ML-r²SCAN+rVV10 predicts that rhombohedral Tb₇RuI₁₂ (R3̄) has a N(EF) with SOC of 0.25 per eV per atom.

ML-r2SCAN meta-GGA predicts that trigonal ordered Fe₅Si₃Mo₂.₅W₁.₅Pd₆ (P3̄m1) has a ρ0λ product of 23 ×10⁻¹⁶ Ω m².

ML-r²SCAN shifted to the HSE06 gap+SOC gives orthorhombic ordered CdTe₀.₇₅S₀.₂₅ (Pmn2₁) a c-axis refractive index at 589 nm of 2.9.

ML-r2SCAN meta-GGA gives RhPt4 (R-3m) a DOS at EF of 1.4 per eV per atom.